Values estimated by a neural network for materials that may not exist (not simulated directly)

When AgGe3Te4 (No. 221) is calculated with ML-r²SCAN+rVV10, the formation energy is -0.02 eV/atom.